Output of a DFT surrogate for known or invented materials (not calculations).

According to ML-r2SCAN, the a-SiO$_2$/a-HfO$_2$ interface with Pm–In oxide interlayer (cation ratio 75:25) (remark: a learned potential made the glass; this method failed a lab check; the HfO2 is largely crystalline) has a threshold shift of -0.462 V.
At the ML-r2SCAN level, the a-SiO$_2$/a-HfO$_2$ interface with Nd–Mg oxide interlayer (cation ratio 75:25) (remark: a learned potential made the glass; this method failed a lab check; the HfO2 is largely crystalline) shows a threshold shift of -0.543 V.
According to ML-r2SCAN, the a-SiO$_2$/a-HfO$_2$ interface with Ac–Ce oxide interlayer (cation ratio 75:25) (remark: a learned potential made the glass; this method failed a lab check; the HfO2 is largely crystalline) has a threshold shift of -0.563 V.
At the ML-r2SCAN level, the a-SiO$_2$/a-HfO$_2$ interface with Po–Ra oxide interlayer (cation ratio 50:50) (remark: a learned potential made the glass; this method failed a lab check; the HfO2 is largely crystalline) shows a threshold shift of -1.317 V.
At the ML-r2SCAN level, the a-SiO$_2$/a-HfO$_2$ interface with Th–Lu oxide interlayer (cation ratio 75:25) (remark: a learned potential made the glass; this method failed a lab check; the HfO2 is largely crystalline) shows a threshold shift of -0.329 V.
At the ML-r2SCAN level, the a-SiO$_2$/a-HfO$_2$ interface with Mo–Al oxide interlayer (cation ratio 75:25) (remark: a learned potential made the glass; this method failed a lab check; the HfO2 is largely crystalline) shows a threshold shift of -0.076 V.
According to ML-r2SCAN, the a-SiO$_2$/a-HfO$_2$ interface with Ca–Sm oxide interlayer (cation ratio 50:50) (remark: a learned potential made the glass; this method failed a lab check; the HfO2 is largely crystalline) has a threshold shift of -0.722 V.
At the ML-r2SCAN level, amorphous SiO2/HfO2 with an oxide layer of 50% Ca and 50% Ce, at 10.9×10¹⁴ cations/cm² (remark: a learned potential made the glass; this method failed a lab check; the HfO2 is largely crystalline) shows a threshold shift of -0.632 V.
At the ML-r2SCAN level, the a-SiO$_2$/a-HfO$_2$ interface with Te–V oxide interlayer (cation ratio 50:50) (remark: a learned potential made the glass; this method failed a lab check; the HfO2 is largely crystalline) shows a threshold shift of -0.665 V.
At the ML-r2SCAN level, the a-SiO$_2$/a-HfO$_2$ interface with La–V oxide interlayer (cation ratio 75:25) (remark: a learned potential made the glass; this method failed a lab check; the HfO2 is largely crystalline) shows a threshold shift of -0.502 V.
At the ML-r2SCAN level, amorphous SiO2/HfO2 with an oxide layer of 50% Ga and 50% Sc, at 10.9×10¹⁴ cations/cm² (remark: a learned potential made the glass; this method failed a lab check; the HfO2 is largely crystalline) shows a threshold shift of -0.034 V.
At the ML-r2SCAN level, the a-SiO$_2$/a-HfO$_2$ interface with Gd–Tm oxide interlayer (cation ratio 50:50) (remark: a learned potential made the glass; this method failed a lab check; the HfO2 is largely crystalline) shows a threshold shift of -0.345 V.
At the ML-r2SCAN level, the a-SiO$_2$/a-HfO$_2$ interface with P–Ho oxide interlayer (cation ratio 75:25) (remark: a learned potential made the glass; this method failed a lab check; the HfO2 is largely crystalline) shows a threshold shift of -0.399 V.
At the ML-r2SCAN level, the amorphous SiO$_2$/HfO$_2$ interface with 10.9×10¹⁴ scandium atoms per cm² added as an oxide layer (remark: a learned potential made the glass; this method failed a lab check; the HfO2 is largely crystalline) shows a threshold shift of -0.118 V.
According to ML-r2SCAN, the a-SiO$_2$/a-HfO$_2$ interface with Lu–Ta oxide interlayer (cation ratio 50:50) (remark: a learned potential made the glass; this method failed a lab check; the HfO2 is largely crystalline) has a threshold shift of -0.075 V.
According to ML-r2SCAN, the a-SiO$_2$/a-HfO$_2$ interface with Yb–Zr oxide interlayer (cation ratio 75:25) (remark: a learned potential made the glass; this method failed a lab check; the HfO2 is largely crystalline) has a threshold shift of -0.199 V.
According to ML-r2SCAN, amorphous SiO2/HfO2 with an oxide layer of 50% C and 50% Tm (remark: a learned potential made the glass; this method failed a lab check; the HfO2 is largely crystalline) has a threshold shift of -0.335 V.
According to ML-r2SCAN, the a-SiO$_2$/a-HfO$_2$ interface with Ce–Tc oxide interlayer (cation ratio 50:50) (remark: a learned potential made the glass; this method failed a lab check; the HfO2 is largely crystalline) has a threshold shift of -0.403 V.
According to ML-r2SCAN, the a-SiO$_2$/a-HfO$_2$ interface with Sc–Ti oxide interlayer (cation ratio 50:50) (remark: a learned potential made the glass; this method failed a lab check; the HfO2 is largely crystalline) has a threshold shift of -0.070 V.
According to ML-r2SCAN, the a-SiO$_2$/a-HfO$_2$ interface with Cs–Ga oxide interlayer (cation ratio 50:50) (remark: a learned potential made the glass; this method failed a lab check; the HfO2 is largely crystalline) has a threshold shift of -1.073 V.
At the ML-r2SCAN level, the a-SiO$_2$/a-HfO$_2$ interface with Te–Pb oxide interlayer (cation ratio 75:25) (remark: a learned potential made the glass; this method failed a lab check; the HfO2 is largely crystalline) shows a threshold shift of -0.857 V.
According to ML-r2SCAN, the a-SiO$_2$/a-HfO$_2$ interface with Li–Mg oxide interlayer (cation ratio 50:50) (remark: a learned potential made the glass; this method failed a lab check; the HfO2 is largely crystalline) has a threshold shift of -0.658 V.
At the ML-r2SCAN level, the a-SiO$_2$/a-HfO$_2$ interface with Lu–Ca oxide interlayer (cation ratio 50:50, total cation dose 3.6×10¹⁴ cm⁻²) (remark: a learned potential made the glass; this method failed a lab check; the HfO2 is largely crystalline) shows a threshold shift of -0.595 V.
At the ML-r2SCAN level, the a-SiO$_2$/a-HfO$_2$ interface with Rb–Ti oxide interlayer (cation ratio 50:50) (remark: a learned potential made the glass; this method failed a lab check; the HfO2 is largely crystalline) shows a threshold shift of -1.126 V.
According to ML-r2SCAN, amorphous SiO2/HfO2 with an oxide layer of 50% Mg and 50% Eu (remark: a learned potential made the glass; this method failed a lab check; the HfO2 is largely crystalline) has a threshold shift of -0.382 V.
According to ML-r2SCAN, the a-SiO$_2$/a-HfO$_2$ interface with Ca–Tb oxide interlayer (cation ratio 75:25) (remark: a learned potential made the glass; this method failed a lab check; the HfO2 is largely crystalline) has a threshold shift of -0.773 V.
According to ML-r2SCAN, amorphous SiO2/HfO2 with an oxide layer of 75% Ce and 25% Sn (remark: a learned potential made the glass; this method failed a lab check; the HfO2 is largely crystalline) has a threshold shift of -0.416 V.
According to ML-r2SCAN, PoO_x-inserted amorphous SiO$_2$/HfO$_2$ (remark: a learned potential made the glass; this method failed a lab check; the HfO2 is largely crystalline) has a threshold shift of -0.844 V.
According to ML-r2SCAN, the a-SiO$_2$/a-HfO$_2$ interface with Nd–La oxide interlayer (cation ratio 50:50) (remark: a learned potential made the glass; this method failed a lab check; the HfO2 is largely crystalline) has a threshold shift of -0.621 V.
According to ML-r2SCAN, the a-SiO$_2$/a-HfO$_2$ interface with Mo–Sm oxide interlayer (cation ratio 50:50) (remark: a learned potential made the glass; this method failed a lab check; the HfO2 is largely crystalline) has a threshold shift of -0.318 V.
At the ML-r2SCAN level, the a-SiO$_2$/a-HfO$_2$ interface with Ti–Y oxide interlayer (cation ratio 50:50) (remark: a learned potential made the glass; this method failed a lab check; the HfO2 is largely crystalline) shows a threshold shift of -0.182 V.
At the ML-r2SCAN level, the amorphous SiO$_2$/HfO$_2$ interface with 3.6×10¹⁴ cerium atoms per cm² added as an oxide layer (remark: a learned potential made the glass; this method failed a lab check; the HfO2 is largely crystalline) shows a threshold shift of -0.486 V.